These calculated values have been blurred a little, so none is exact

| Compound | Space group | Case | Functional | Remark | Result |
|---|---|---|---|---|---|
| 3C-GaP | - | one O atom in place of a host P atom adjacent to H at an interstitial site | approximate HSE06 | at or just beyond a band edge in HSE06 | E_C − ε(0/-2) -0.52 eV |
| silicon | - | vacant silicon site beside a Sn_Si substitution | approximate HSE06 | - | -1/-2 level below the conduction band minimum 0.31 eV |
| cubic BAs | F-43m | As atom occupying a B site paired with Si on the B site | approximate HSE06 | - | ε(0/-1) measured down from the conduction band edge 0.58 eV |
| monoclinic HfO2 | - | Ca on Hf's site | approximate HSE06 | the host may rearrange around Ca_Hf(0) | depth of the 0/-2 level below the CBM 5.04 eV |
| diamond | - | S on C's site | approximate HSE06 | - | E_C − ε(0/-1) 0.2 eV |
| alpha-Al2O3 | R-3c | empty O lattice site immediately neighbouring Hf substituting for Al | approximate HSE06 | - | transition level below conduction band (-2/-3) 0.53 eV |
| monoclinic ZrO2 | P21/c | Sr on the Zr sublattice and substitutional Ca on the Zr site side by side | approximate HSE06 | the host may rearrange around Ca_Zr–Sr_Zr(+1); a lower state of Ca_Zr–Sr_Zr(+1) may be missing; the host may rearrange around Ca_Zr–Sr_Zr(0) | +1/0 level below the conduction band minimum 4.19 eV |
| MgO | Fm-3m | complex of a vacant O site and a H_i interstitial | approximate HSE06 | the atom fills the vacancy; at or just beyond a band edge in HSE06 | distance of the +1/-1 level below the conduction band -0.31 eV |
| hexagonal La2O3 | P-3m1 | complex of Si in place of one La atom and substitutional Sr on the La sublattice | approximate HSE06 | - | depth of the +1/0 level below the CBM 4.9 eV |
| zinc-blende InP | F-43m | Cd on the In sublattice with the Cd_In substitutional defect as its nearest neighbour | approximate HSE06 | the host may rearrange around Cd_In–Cd_In(+1) | +1/-1 level below the conduction band minimum 1.41 eV |
| β-Si3N4 | P63/m | C at a site normally held by N paired with the Ge_Si substitutional defect at nearest-neighbour distance | approximate HSE06 | some electrons of C_N–Ge_Si(-3) may be the host's own | E_C − ε(-1/-3) 0.65 eV |
| sinoite (Si2N2O) | - | complex of boron replacing a silicon atom and boron on the silicon site | approximate HSE06 | the host may rearrange around B_Si–B_Si(0) | energy of the 0/-1 transition below the conduction band bottom 4.99 eV |